At the ML-r2SCAN level, HfRe₄N (Amm2, #38) shows a volume per atom of 14.1 A^3/atom.